Estimates, from a fitted model

ML-estimated band gap [eV]:
Ni<sub>0.7</sub>Mg<sub>0.3</sub>Ga<sub>2</sub>O<sub>4</sub>: 4.01
LiIn<sub>0.99</sub>Ga<sub>0.01</sub>S<sub>2</sub>: 3.52
Li<sub>4.75</sub>Na<sub>0.25</sub>SbO<sub>5</sub>: 4.99
Al<sub>0.9</sub>Sc<sub>0.1</sub>FeO<sub>3</sub>: 2.35
Cu3NbS3.93Se0.07: 2.57
Lu<sub>0.17</sub>Pr<sub>0.83</sub>VO<sub>4</sub>: 3.34
Ba<sub>3</sub>Mg<sub>0.94</sub>Zn<sub>0.06</sub>Sb<sub>3</sub>: 0.68
Ca<sub>2.4</sub>Ba<sub>0.6</sub>WO<sub>6</sub>: 3.68
Sb2TeO6: 3.40
NiOsSb6: 0.26
NiRbB<sub>5</sub>O<sub>9</sub>: 4.06
Rb<sub>2</sub>Be<sub>2</sub>Ge<sub>1.96</sub>Pb<sub>0.04</sub>O<sub>7</sub>: 4.93
Bi7S5F11: 2.23
Na<sub>2</sub>In<sub>2</sub>Ge<sub>0.7</sub>Si<sub>0.3</sub>Se<sub>6</sub>: 2.48
Ag<sub>11</sub>V<sub>4</sub>LiO<sub>16</sub>: 2.09
Sn<sub>2</sub>InCs<sub>2</sub>I<sub>3</sub>Cl<sub>6</sub>: 2.75
Ba<sub>2</sub>YInS<sub>0.5</sub>Te<sub>4.5</sub>: 1.47
BaRh<sub>2</sub>Se<sub>6</sub>Sn: 0.92
GaTe0.4S0.6: 2.10
Sr<sub>1.2</sub>La<sub>0.8</sub>FeSbO<sub>6</sub>: 1.91
Cs<sub>1.85</sub>Rb<sub>0.15</sub>SeCl<sub>6</sub>: 2.85
monoclinic BiI<sub>0.1</sub>Br<sub>0.9</sub> (space group #12): 0.32
K<sub>2</sub>SiBi<sub>2</sub>Se<sub>6</sub>: 1.30
orthorhombic ErScTe<sub>1.94</sub>Se<sub>0.06</sub>O<sub>9</sub> (space group #62): 3.71